Machine-learning estimates, not calculations

Calculations on hexagonal ZrB<sub>2</sub>(10-11) on a B2 YbIn(111) substrate with surrogate r2SCAN+rVV10 yield a W<sub>sep</sub> of 2.61 J/m².

With surrogate r2SCAN+rVV10, we obtain for Immm Nb3B4(001) on C2/m Ni3Sn4(20-1) a W<sub>sep</sub> of 3.72 J/m².

With surrogate r2SCAN+rVV10, we obtain for C2/m NbTe2(10-1) on P63/mmc Ti(10-10) a W<sub>sep</sub> of 2.17 J/m².

Calculations on an Al<sub>3</sub>Sc(111) coating on ZrN(110) (rock salt structure) with surrogate r2SCAN+rVV10 (remark: this method has passed no lab check, and failed one on pairs that react) yield a W<sub>sep</sub> of 2.97 J/m².

Calculations on cubic MgAg(100) on an α-Co<sub>2</sub>Si(100) substrate with surrogate r2SCAN+rVV10 yield a W<sub>sep</sub> of 3.21 J/m².

Calculations on hexagonal SrCuAs(11-20) on a hexagonal SrIn<sub>2</sub>P<sub>2</sub>(0001) substrate with surrogate r2SCAN+rVV10 yield a W<sub>sep</sub> of 1.69 J/m².

With surrogate r2SCAN+rVV10, we obtain for B2 NdCd(100) on a tetragonal MnIr(101) substrate a W<sub>sep</sub> of 3.16 J/m².

Calculations on B2 YbIn(110) on an orthorhombic ZnSiN<sub>2</sub>(010) substrate with surrogate r2SCAN+rVV10 (remark: this method failed a lab check: work of separation) yield a W<sub>sep</sub> of 1.84 J/m².

With surrogate r2SCAN+rVV10, we obtain for P4/nmm ZrS(001) on R-3c Ga2O3(0001) (remark: this method failed a lab check: work of separation) a W<sub>sep</sub> of 0.65 J/m².

With surrogate r2SCAN+rVV10, we obtain for cubic Fe(100) on a rhombohedral PdCoO<sub>2</sub>(01-15) substrate a W<sub>sep</sub> of 3.13 J/m².

Calculations on tetragonal TiSb<sub>2</sub>(110) on a tetragonal LuPO<sub>4</sub>(110) substrate with surrogate r2SCAN+rVV10 (remark: this method failed a lab check: work of separation) yield a W<sub>sep</sub> of 1.14 J/m².

With surrogate r2SCAN+rVV10, we obtain for a NiAl(110) coating on HfSiO<sub>4</sub>(100) (zircon structure) (remark: this method failed a lab check: a work of adhesion's change between two substrates) a W<sub>sep</sub> of 0.82 J/m².

Calculations on monoclinic TaSe<sub>3</sub>(001) on a pyrite-type PdAs<sub>2</sub>(110) substrate with surrogate r2SCAN+rVV10 yield a W<sub>sep</sub> of 0.67 J/m².

With surrogate r2SCAN+rVV10, we obtain for tetragonal Pt<sub>2</sub>Si(112) on a cubic LiCl(100) substrate (remark: this method failed a lab check: work of separation) a W<sub>sep</sub> of 0.33 J/m².

With surrogate r2SCAN+rVV10, we obtain for a Ta(110) coating on VSi<sub>2</sub>(0001) (C40 structure) (remark: this method has passed no lab check, and failed one on pairs that react) a W<sub>sep</sub> of 4.97 J/m².

Calculations on orthorhombic TiSi(210) on a rhombohedral Ga<sub>3</sub>PO<sub>7</sub>(11-20) substrate with surrogate r2SCAN+rVV10 (remark: this method failed a lab check: work of separation) yield a W<sub>sep</sub> of 2.19 J/m².

With surrogate r2SCAN+rVV10, we obtain for fluorite-type PtIn<sub>2</sub>(110) on a post-perovskite CaPtO<sub>3</sub>(110) substrate (remark: this method failed a lab check: work of separation) a W<sub>sep</sub> of 2.36 J/m².

Calculations on C49 HfGe<sub>2</sub>(001) on a B2 HoHg(110) substrate with surrogate r2SCAN+rVV10 yield a W<sub>sep</sub> of 2.26 J/m².

Calculations on chalcopyrite-type CuPN<sub>2</sub>(101) on a tetragonal MgH<sub>2</sub>(100) substrate with surrogate r2SCAN+rVV10 yield a W<sub>sep</sub> of 1.82 J/m².

With surrogate r2SCAN+rVV10, we obtain for ζ-Fe2N-type W<sub>2</sub>C(010) on an orthorhombic perovskite NdGaO<sub>3</sub>(110) substrate (remark: this method failed a lab check: work of separation) a W<sub>sep</sub> of 2.61 J/m².

With surrogate r2SCAN+rVV10, we obtain for orthorhombic V<sub>3</sub>B<sub>4</sub>(110) on a hexagonal Tm(0001) substrate a W<sub>sep</sub> of 3.87 J/m².

Calculations on a Ta(110) coating on Si-terminated CoSi(111) (FeSi structure) with surrogate r2SCAN+rVV10 (remark: this method has passed no lab check, and failed one on pairs that react) yield a W<sub>sep</sub> of 4.75 J/m².

With surrogate r2SCAN+rVV10, we obtain for tetragonal Pt<sub>2</sub>Si(100) on a B2 YbIn(100) substrate a W<sub>sep</sub> of 3.07 J/m².

Calculations on cubic V<sub>3</sub>Ge(100) on a cubic LaTe(100) substrate with surrogate r2SCAN+rVV10 yield a W<sub>sep</sub> of 2.3 J/m².